# Neural-network predictions (not first-principles results)

fcc platinum(100) on trigonal MgO2H2(0001)
functional: ML-r2SCAN+rVV10
remark: this method failed a lab check
work of separation: 0.50 J/m²